Estimates, from a fitted model

Columns: ML-estimated S-wave velocity [m/s]; ML-estimated formation enthalpy [eV atom⁻¹]
GaFe4AgSe2S4 is 2163 -0.54
Na3NbCl8 is 1724 -1.8
Cu0.72Ag0.28InTe2 is 1745 -0.31
Sb2P3S9 is 1927 -0.27
Ti2SiO is 4493 -1.7
PtPd3 is 1938 -0.03
GeTe2P2S2 is 1912 -0.13
ErLa2ClO4 is 2591 -3.7